Rough figures, taken from calculations and perturbed at random.

Modelling oxygen-vacancy-assisted migration of oxygen-site sulfur in tetragonal STO (I4/mcm, charge state +2) with approximate DFT (r2SCAN), one finds that the highest solute-jump saddle-point energy E_sp is about 0.93 eV.
The approximate DFT (r2SCAN) highest solute-jump saddle-point energy E_sp for cobalt-vacancy-assisted migration of cobalt-site silver in fluorite-type cobalt disilicide (Fm-3m) is 2.1 eV.
The table lists the approximate DFT (r2SCAN) highest solute-jump saddle-point energy E_sp for zirconium-vacancy-assisted migration of zirconium-site lanthanum in monoclinic zirconium dioxide (P21/c, charge state -5) as about 2.70 eV.
In the approximate DFT (r2SCAN) description of oxygen-vacancy-assisted migration of oxygen-site chlorine in wurtzite beryllia (P63mc, charge state +1) (remark: At the highest saddle the closed shell isn't the lowest electronic state), the highest solute-jump saddle-point energy E_sp is 4.43 eV.
We report the approximate DFT (r2SCAN) highest solute-jump saddle-point energy E_sp for aluminum-vacancy-assisted migration of aluminum-site boron in wurtzite aluminum nitride (P63mc, charge state -3) as 1.82 eV.
[approximate hybrid DFT (HSE06)] The highest solute-jump saddle-point energy E_sp for aluminum-vacancy-assisted migration of aluminum-site gallium in corundum aluminum oxide (R-3c, charge state -3) is about 2.23 eV.
Turning to rhodium-vacancy-assisted migration of rhodium-site molybdenum in fcc rhodium metal (Fm-3m), the approximate DFT (r2SCAN) highest solute-jump saddle-point energy E_sp amounts to 1.9 eV.
Approximate DFT (r2SCAN) puts the highest solute-jump saddle-point energy E_sp for zinc-vacancy-assisted migration of zinc-site lithium in wurtzite zinc(II) oxide (P63mc, charge state -3) (remark: The guest and the vacancy have formal charges of one sign, so they may repel, and be kept together only by the definition) at about 1.4 eV.
We consider carbon-vacancy-assisted migration of carbon-site aluminum in diamond-cubic carbon (Fd-3m, charge state -2, unpaired electrons: 1) (remark: The r2SCAN search in the smaller supercell gave a path whose top lies 0.2 eV above this path's highest saddle in that same cell), for which the approximate DFT (r2SCAN) highest solute-jump saddle-point energy E_sp is about 7.2 eV.
Density functional theory with approximate DFT (r2SCAN) puts the highest solute-jump saddle-point energy E_sp for oxygen-vacancy-assisted migration of oxygen-site fluorine in corundum aluminum oxide (R-3c, charge state +3) (remark: The guest and the vacancy have formal charges of one sign, so they may repel, and be kept together only by the definition) at 1.41 eV.
We report the approximate hybrid DFT (HSE06) highest solute-jump saddle-point energy E_sp for arsenic-vacancy-assisted migration of arsenic-site sulfur in zincblende aluminum arsenide (F-43m, charge state +2) (remark: The guest and the vacancy have formal charges of one sign, so they may repel, and be kept together only by the definition) as 2.15 eV.
Going by approximate DFT (r2SCAN), the highest solute-jump saddle-point energy E_sp for oxygen-vacancy-assisted migration of oxygen-site nitrogen in monoclinic hafnia (P21/c, charge state -1) should be about 2.65 eV.
We report the approximate DFT (r2SCAN) highest solute-jump saddle-point energy E_sp for silicon-vacancy-assisted migration of silicon-site phosphorus in orthorhombic nickel monosilicide (Pnma) as 1.46 eV.
The approximate hybrid DFT (HSE06) prediction for the highest solute-jump saddle-point energy E_sp of zinc-vacancy-assisted migration of zinc-site lithium in zincblende zinc telluride (F-43m, charge state -3) (remark: The guest and the vacancy have formal charges of one sign, so they may repel, and be kept together only by the definition) is about 0.80 eV.
For zinc-vacancy-assisted migration of zinc-site sodium in wurtzite zinc(II) oxide (P63mc, charge state -3) (remark: The guest and the vacancy have formal charges of one sign, so they may repel, and be kept together only by the definition), the highest solute-jump saddle-point energy E_sp at the approximate DFT (r2SCAN) level of theory is about 0.43 eV.
